This document contains no calculations or measurements, only machine-learned estimates of what each named method would give. Some random noise has been added.

Question: For Ge on a host lattice site where Ag meets Si(110) (remark: an idealized interface), what is the best-site segregation energy (interface minus semiconductor interior) in estimated r2SCAN? Answer: 0.0 eV.
For a system consisting of a single Ni interstitial in the interfacial region of amorphous B0.9Hf0.1O1.55/Si(001) (remark: an idealized interface; a learned potential made the glass), the estimated r2SCAN interface segregation energy is -0.2 eV.
This section concerns an interstitial Ti atom held at the dopant-decorated vacancy B2V in silicon, whose trapping energy (energy released when the neutral cluster binds one more neutral interstitial) in estimated HSE06 is 3.6 eV.
The estimated HSE06 prediction for the pair binding energy (energy of the isolated neutral defects minus that of the neutral pair) of one Zn atom in an interstitial position and an extra Au atom between lattice sites side by side in germanium is about 1.29 eV.
